compound & functional & remark & per-atom formation energy [eV per atom] \\
\hline
Zr0.81B0.16Mg0.03O1.03N0.58 glass & ML-r2SCAN+rVV10 & a learned potential made the glass & -2.74 \\
non-crystalline Co52Fe18Nb10Si20 (at.%) & ML-r²SCAN & a learned potential made the glass & -0.12 \\